Estimates for ideal, clean interfaces

We ran estimated r²SCAN+rVV10 on P42/mnm MoO2(101) on P-3m1 Er2O2Se(0001) (remark: this method failed a lab check: work of separation) and found that its work of separation is 1.68 J m-2.
We ran estimated r²SCAN+rVV10 on Tl(10-10) on fcc Co(100) and found that its work of separation is 2.08 J m-2.